Fm-3m LiF(100) on I-42d CuBSe2(110) by ML-r²SCAN+rVV10 with HSE06 band edges → VBM of LiF relative to CuBSe₂ -4.02 eV
amorphous S62Si13Ba13Zn12 oxide by ML-r²SCAN+rVV10 (remark: a learned potential made the glass) → dens. 3.28 g/cm^3
tetragonal LaCu₂Si₂(001) [No. 139] by ML-GGA-PBEsol → work function φ 2.47 eV
orthorhombic YSc₇Ga₇BO₂₄ [No. 33] by ML-r²SCAN → ε∞ (r2SCAN) 3.97
cubic Ca₆PdS₈ [No. 225] by ML-r²SCAN (remark: without LO-TO splitting) → highest phonon wavenumber at q = 0 (without LO–TO splitting) 299 cm-1
ZnInAsS [R3m] by ML-G0W0 with spin-orbit coupling → estimated band gap Eg 0.98 eV
trigonal K₂Na₉TlS₆O₂₄ [No. 164] by ML-r²SCAN → effective mass of electrons 1.61 m₀
orthorhombic La₂Zn₅Ga₃ [No. 72] by ML-r²SCAN → compression modulus 79 GPa
amorphous (Al₂O₃)₀.₂₇(B₂O₃)₀.₂₅₄(SiO₂)₀.₄₁₃(La₂O₃)₀.₀₆₃ by ML-r²SCAN+rVV10 (remark: a learned potential made the glass) → formation energy per atom -2.98 eV/atom
orthorhombic ZnTi₂GeO₆ [No. 38], neutral missing oxygen atom, O-rich by ML-r²SCAN+U → defect formation enthalpy ΔHf 4.96 eV
orthorhombic YVRh₂Sb₂ [No. 31] by ML-r²SCANh → static εr 25.7
SiBi2Se4 [P6/mmm] by ML-rev-vdW-DF2 → estimated band gap Eg 0.00 eV